## LaYZn6Cu2Ni3 (Pnma, no. 62)
ML-DFT-r2SCAN results
elastic shear modulus: 39.9 GPa